Surrogate-model predictions

We ran ML-predicted HSE06 on a Ni interstitial defect neighboring Hf on the Ti site in rutile TiO2 (space group P42/mnm) (remark: shallow levels aren't counted) and found that its charge-state transition level (+2/+1) referenced to the VBM is 1.78 eV. We ran estimated HSE06 on a Mn interstitial defect neighboring As on the O site in ferroelectric orthorhombic HfO2 (remark: shallow levels aren't counted) and found that its charge-state transition level (0/−1) referenced to the VBM is 4.12 eV. When Cl on O's site next to Cl on O's site in MgO (space group Fm-3m) is calculated with ML-predicted HSE06 (remark: shallow levels aren't counted), the charge-state transition level (+1/0) referenced to the VBM is 6.53 eV. We ran estimated HSE06 on C on Al's site next to Li on Al's site in wurtzite AlN (space group P63mc) (remark: shallow levels aren't counted) and found that its charge-state transition level (0/−1) referenced to the VBM is 1.58 eV. We ran estimated HSE06 on Ga on As's site next to Ni on Al's site in zinc-blende AlAs (space group F-43m) (remark: shallow levels aren't counted) and found that its charge-state transition level (+1/0) referenced to the VBM is 0.34 eV. When a H interstitial defect neighboring Si on the Zn site in zinc-blende ZnSe is calculated with estimated HSE06 (remark: shallow levels aren't counted), the charge-state transition level (+3/+1) referenced to the VBM is 0.6 eV. We ran ML-HSE06 on a vacancy on the Si sublattice neighboring Zn on the Ge site in zinc-blende SiGe (space group F-43m) (long-range-ordered alloy) (remark: shallow levels aren't counted) and found that its charge-state transition level (−1/−2) referenced to the VBM is 0.69 eV. When Bi on C's site next to interstitial vanadium (V, which isn't a vacancy) in C (space group Fd-3m) is calculated with surrogate HSE06 (remark: shallow levels aren't counted), the charge-state transition level (+3/+2) referenced to the VBM is 0.73 eV. When Cl on the O site neighboring C on the O site in wurtzite BeO is calculated with estimated HSE06 (remark: shallow levels aren't counted), the charge-state transition level (+3/+2) referenced to the VBM is 1.91 eV. When a H interstitial defect neighboring Na on the Hf site in monoclinic HfZrO4 (space group Pc) (long-range-ordered alloy) is calculated with ML-estimated HSE06 (remark: shallow levels aren't counted), the charge-state transition level (0/−2) referenced to the VBM is 1.37 eV. When Ba on Ge's site next to Zn on Ge's site in alpha-quartz GeO2 (space group P3121) is calculated with ML-predicted HSE06 (remark: shallow levels aren't counted), the charge-state transition level (−3/−4) referenced to the VBM is 4.22 eV. When Ta on Zn's site next to interstitial Ni in zinc-blende ZnS (space group F-43m) is calculated with surrogate HSE06 (remark: shallow levels aren't counted), the charge-state transition level (0/−1) referenced to the VBM is 3.01 eV. We ran ML-predicted HSE06 on C on O's site next to Si on La's site in hexagonal La2O3 (space group P-3m1) (remark: shallow levels aren't counted) and found that its charge-state transition level (+3/+1) referenced to the VBM is 3.18 eV. We ran ML-predicted HSE06 on Na on Sn's site next to Ta on Sn's site in rutile SnO2 (space group P42/mnm) (remark: shallow levels aren't counted) and found that its charge-state transition level (+2/+1) referenced to the VBM is 0.05 eV. When F on Si's site next to interstitial Li in 4H-SiC (space group P63mc) is calculated with ML-HSE06 (remark: shallow levels aren't counted), the charge-state transition level (0/−1) referenced to the VBM is 2.46 eV. When a Mn interstitial defect neighboring Ge on the Y site in cubic Y2O3 (space group Ia-3) is calculated with estimated HSE06 (remark: shallow levels aren't counted), the charge-state transition level (+4/+3) referenced to the VBM is 1.43 eV. When Ga on the O site neighboring Br on the O site in α-quartz SiO2 (space group P3221) is calculated with ML-estimated HSE06 (remark: shallow levels aren't counted), the charge-state transition level (0/−2) referenced to the VBM is 6.53 eV. We ran ML-HSE06 on P on N's site next to Y on Ga's site in wurtzite GaN (space group P63mc) (remark: shallow levels aren't counted) and found that its charge-state transition level (+4/+1) referenced to the VBM is 0.13 eV. When P on Sn's site next to interstitial N in alpha-SnO (space group P4/nmm) is calculated with ML-estimated HSE06 (remark: shallow levels aren't counted), the charge-state transition level (+2/0) referenced to the VBM is 0.08 eV. When Si on the Sc site neighboring Li on the Sc site in C-type Sc2O3 is calculated with estimated HSE06 (remark: shallow levels aren't counted), the charge-state transition level (+1/−1) referenced to the VBM is 1.14 eV. When F on Te's site next to I on Te's site in zinc-blende CdTe (space group F-43m) is calculated with ML-HSE06 (remark: shallow levels aren't counted), the charge-state transition level (+2/0) referenced to the VBM is 1.14 eV. We ran ML-predicted HSE06 on Cl on O's site next to interstitial N in HfSiO4 (space group I41/amd) (remark: shallow levels aren't counted) and found that its charge-state transition level (+3/+2) referenced to the VBM is 1.25 eV. When Mo on the Al site neighboring Ge on the Al site in alpha-Al2O3 is calculated with estimated HSE06 (remark: shallow levels aren't counted), the charge-state transition level (−3/−4) referenced to the VBM is 7.92 eV. When a C interstitial defect neighboring Ca on the Zr site in baddeleyite (ZrO2) is calculated with ML-estimated HSE06 (remark: shallow levels aren't counted), the charge-state transition level (−3/−4) referenced to the VBM is 4.14 eV. We ran ML-HSE06 on antisite O on the Ga sublattice neighboring C on the O site in monoclinic Ga2O3 (remark: shallow levels aren't counted) and found that its charge-state transition level (0/−1) referenced to the VBM is 3.54 eV. We ran ML-estimated HSE06 on Fe on Zn's site next to interstitial H in ZnTe (space group F-43m) (remark: shallow levels aren't counted) and found that its charge-state transition level (+1/−1) referenced to the VBM is 1.19 eV. When a vanadium interstitial defect neighboring a vacancy on the N sublattice in beta-Si3N4 is calculated with ML-predicted HSE06 (remark: shallow levels aren't counted), the charge-state transition level (+1/0) referenced to the VBM is 2.56 eV. When a K interstitial defect neighboring As at a substitutional site in Ge-I is calculated with ML-predicted HSE06 (remark: shallow levels aren't counted), the charge-state transition level (+2/0) referenced to the VBM is 0.56 eV. When S on the As site neighboring O on the As site in CuAu-I ordered InGaAs2 (space group P-4m2) (long-range-ordered alloy) is calculated with ML-predicted HSE06 (remark: shallow levels aren't counted), the charge-state transition level (+2/0) referenced to the VBM is 0.5 eV. We ran ML-estimated HSE06 on Fe on Al's site next to S on O's site in rhombohedral LaAlO3 (space group R-3c) (remark: shallow levels aren't counted) and found that its charge-state transition level (+4/+2) referenced to the VBM is 1.09 eV. When C on Ga's site next to Te on P's site in zinc-blende GaP (space group F-43m) is calculated with ML-estimated HSE06 (remark: shallow levels aren't counted), the charge-state transition level (+2/+1) referenced to the VBM is 0.92 eV. When Li on the Si site neighboring Cl on the O site in sinoite (Si2N2O) is calculated with estimated HSE06 (remark: shallow levels aren't counted), the charge-state transition level (+1/0) referenced to the VBM is 0.68 eV.